Machine-learning estimates, not calculations

Im-3m W(110) on C2/m TaAs2(20-1) / surrogate r2SCAN+rVV10 / ideal work of separation (W$_{sep}$) 3.53 J/m2
Pd$_7$Se$_2$(001) (P2$_1$/c) grown on Cu$_2$SnTe$_3$(101) (Imm2) / surrogate r2SCAN+rVV10 / ideal work of separation (W$_{sep}$) 1.57 J/m2
Pnma Cr3C(011) on Cmcm HfSi2(010) / surrogate r2SCAN+rVV10 / ideal work of separation (W$_{sep}$) 4.27 J/m2
Cu$_2$GeTe$_3$(101) (Imm2) grown on Y$_2$C(0001) (R$\bar{3}$m) / surrogate r2SCAN+rVV10 / ideal work of separation (W$_{sep}$) 2.23 J/m2
I4/mcm Mo5Si3(110) on Cmc21 Zn2PN3(100) / surrogate r2SCAN+rVV10 (remark: this method failed a lab check: work of separation) / ideal work of separation (W$_{sep}$) 1.94 J/m2
P42/mnm IrO2(101) on Fm-3m ZrN(100) / surrogate r2SCAN+rVV10 / ideal work of separation (W$_{sep}$) 3.89 J/m2
Pm-3m HfRu(100) on P63mc ZnO(10-10) / surrogate r2SCAN+rVV10 (remark: this method failed a lab check: work of separation) / ideal work of separation (W$_{sep}$) 2.93 J/m2
Pt(100) (Fm$\bar{3}$m) grown on InGaAs$_2$(100) (P$\bar{4}$m2) [zincblende (110)] / surrogate r2SCAN+rVV10 (remark: this method failed a lab check: work of separation) / ideal work of separation (W$_{sep}$) 3.05 J/m2
Fm-3m NdTe(100) on P4mm BaTiO3(100) / surrogate r2SCAN+rVV10 (remark: this method failed a lab check: work of separation) / ideal work of separation (W$_{sep}$) 1.38 J/m2
ThTe(100) (Pm$\bar{3}$m) grown on Ga$_2$AsP(112) (P$\bar{4}$m2) [zincblende (110)] / surrogate r2SCAN+rVV10 (remark: this method failed a lab check: work of separation) / ideal work of separation (W$_{sep}$) 2.57 J/m2
VTc(110) (Pm$\bar{3}$m) grown on SrMoO$_4$(001) (I4$_1$/a) / surrogate r2SCAN+rVV10 (remark: this method failed a lab check: work of separation) / ideal work of separation (W$_{sep}$) 1.52 J/m2
P-3m1 ZrTe2(0001) on R-3m CaCN2(01-12) / surrogate r2SCAN+rVV10 (remark: this method failed a lab check: work of separation) / ideal work of separation (W$_{sep}$) 0.28 J/m2
I4/mmm K2UO4(001) on Fm-3m MgO(100) / surrogate r2SCAN+rVV10 / ideal work of separation (W$_{sep}$) 0.53 J/m2
TiAl$_3$(112) (I4/mmm) grown on SiO$_2$(10$\bar{1}$0) (P3$_2$21) / surrogate r2SCAN+rVV10 (remark: this method failed a lab check: work of separation) / ideal work of separation (W$_{sep}$) 2.89 J/m2
Nb$_6$C$_5$(11$\bar{1}$) (C2/m) grown on Sn(110) (I4$_1$/amd) / surrogate r2SCAN+rVV10 / ideal work of separation (W$_{sep}$) 2.54 J/m2
Au(100) (Fm$\bar{3}$m) grown on YPO$_4$(110) (I4$_1$/amd) / surrogate r2SCAN+rVV10 (remark: this method failed a lab check: work of separation) / ideal work of separation (W$_{sep}$) 0.6 J/m2
TiRu(111) (Pm$\bar{3}$m) grown on WSe$_2$(0001) (P6$_3$/mmc) / surrogate r2SCAN+rVV10 (remark: this method failed a lab check: work of separation) / ideal work of separation (W$_{sep}$) 1.32 J/m2
P-3m1 Ti2O(10-10) on Fm-3m VN(100) / surrogate r2SCAN+rVV10 / ideal work of separation (W$_{sep}$) 4.71 J/m2
YIr$_2$(111) (Fd$\bar{3}$m) grown on LaSn$_3$(110) (Pm$\bar{3}$m) / surrogate r2SCAN+rVV10 / ideal work of separation (W$_{sep}$) 3.25 J/m2
TiSi(001) (Pnma) grown on NdCd(110) (Pm$\bar{3}$m) / surrogate r2SCAN+rVV10 / ideal work of separation (W$_{sep}$) 2.24 J/m2
NbSb$_2$(20$\bar{1}$) (C2/m) grown on ZrRu(100) (Pm$\bar{3}$m) / surrogate r2SCAN+rVV10 / ideal work of separation (W$_{sep}$) 3.04 J/m2
Fm-3m K2PdCl6(111) on Pbam Ca2SnO4(010) / surrogate r2SCAN+rVV10 / ideal work of separation (W$_{sep}$) 0.87 J/m2
MoB$_2$(10$\bar{1}$4) (R$\bar{3}$m) grown on ScAlO$_3$(100) (Pnma) / surrogate r2SCAN+rVV10 (remark: this method failed a lab check: work of separation) / ideal work of separation (W$_{sep}$) 1.56 J/m2
NbAu$_2$(10$\bar{1}$1) (P6/mmm) grown on RuSi(110) (P2$_1$3) / surrogate r2SCAN+rVV10 (remark: this method failed a lab check: work of separation) / ideal work of separation (W$_{sep}$) 3.42 J/m2
RuB$_2$(110) (Pmmn) grown on ZnGa$_2$S$_4$(100) (I$\bar{4}$) / surrogate r2SCAN+rVV10 (remark: this method failed a lab check: work of separation) / ideal work of separation (W$_{sep}$) 1.09 J/m2
Pnma TiSi(110) on P63/mmc TiSe(10-10) / surrogate r2SCAN+rVV10 / ideal work of separation (W$_{sep}$) 1.73 J/m2
ErMg(100) (Pm$\bar{3}$m) grown on Sr$_2$TiO$_4$(001) (I4/mmm) / surrogate r2SCAN+rVV10 (remark: this method failed a lab check: work of separation) / ideal work of separation (W$_{sep}$) 2.31 J/m2
ScSb(100) (Fm$\bar{3}$m) grown on Cs(100) (Im$\bar{3}$m) / surrogate r2SCAN+rVV10 / ideal work of separation (W$_{sep}$) 0.7 J/m2
Pm-3m VTc(100) on F-43m ErNiSb(110) / surrogate r2SCAN+rVV10 (remark: this method failed a lab check: work of separation) / ideal work of separation (W$_{sep}$) 3.22 J/m2
Au(100) (Fm$\bar{3}$m) grown on BaS$_3$(100) (P$\bar{4}$2$_1$m) / surrogate r2SCAN+rVV10 (remark: this method failed a lab check: work of separation) / ideal work of separation (W$_{sep}$) 0.95 J/m2
Ir(111) (Fm$\bar{3}$m) grown on Mo$_5$Ge$_3$(101) (I4/mcm) / surrogate r2SCAN+rVV10 / ideal work of separation (W$_{sep}$) 4.88 J/m2
Cmcm CrB(010) on F-43m SiGe(110) / surrogate r2SCAN+rVV10 (remark: this method failed a lab check: work of separation) / ideal work of separation (W$_{sep}$) 4.04 J/m2